A fitted model's guesses (not simulated directly):

non-crystalline Si0.75Al0.19Sc0.06O1.141N0.489
functional: an ML model of a learned potential
mass density: 2.67 g/cc